YBi3O6 (space group C2/c) was studied in ML-r2SCAN, where its estimated change in the smallest direct energy gap per unit volumetric strain equals 2.16 eV.